Estimated by a model fitted to DFT

{"compound": "A15 Nb3Au(110)/rhombohedral Ga7Te10(01-12) interface", "method": "estimated r2SCAN+rVV10", "remark": "this method failed a lab check: work of separation", "W_sep [J m-2]": 2.7}
{"compound": "hexagonal LaCu2(0001)/orthorhombic BiF3(010) interface", "method": "estimated r2SCAN+rVV10", "remark": "this method failed a lab check: work of separation", "W_sep [J m-2]": 3.49}
{"compound": "cubic InP(100)/zircon-type CaCrO4(101) interface", "method": "estimated r2SCAN+rVV10", "W_sep [J m-2]": 0.87}
{"compound": "Sb(0001) deposited on SiC(11−20) (4H type)", "method": "estimated r2SCAN+rVV10", "remark": "this method failed its lab check", "W_sep [J m-2]": 0.88}
{"compound": "P63/mmc Co(0001) on P-3m1 SiTe2(0001)", "method": "estimated r2SCAN+rVV10", "W_sep [J m-2]": 1.92}
{"compound": "trigonal V6C5(0001)/cubic Xe(111) interface", "method": "estimated r2SCAN+rVV10", "remark": "this method failed a lab check: work of separation", "W_sep [J m-2]": 0.24}
{"compound": "cubic LaPd3(111)/monoclinic HfTe3(001) interface", "method": "estimated r2SCAN+rVV10", "W_sep [J m-2]": 1.36}
{"compound": "Pt(001) deposited on scheelite-structured HfGeO4(001)", "method": "estimated r2SCAN+rVV10", "remark": "this method failed a lab check: a work of adhesion's change between two substrates", "W_sep [J m-2]": 0.95}